Q: What does ML-r²SCAN+rVV10 shifted to the HSE06 gap give for Ba2O2S3 (No. 12)?
A: The real refractive index (589 nm) is 2.18.

Q: What does ML-r²SCAN+rVV10 shifted to the HSE06 gap give for Rb2SrS2 (P21/c)?
A: The real refractive index (589 nm) is 1.90.

Task: estimate the ML-r²SCAN shifted to the HSE06 gap result for YSbAs4O14 (No. 8).
Answer: real refractive index (589 nm) 1.74

Q: What does ML-r²SCAN shifted to the HSE06 gap give for ZnBeTe2 (Pna21)?
A: The real refractive index (589 nm) is 2.84.

Task: estimate the ML-r²SCAN+U shifted to the HSE06 gap result for SnCo2ZnTa2O10 (No. 15).
Answer: real refractive index (589 nm) 2.14

Q: What does ML-r²SCAN+U shifted to the HSE06 gap give for Mo2Ge2O7 (No. 12)?
A: The real refractive index (589 nm) is 2.06.

Task: estimate the ML-r²SCAN shifted to the HSE06 gap result for Ca3GeO5 (No. 4).
Answer: real refractive index (589 nm) 1.79

Q: What does ML-r²SCAN+rVV10 shifted to the HSE06 gap give for ZrNAt (No. 59)?
A: The real refractive index (589 nm) is 2.84.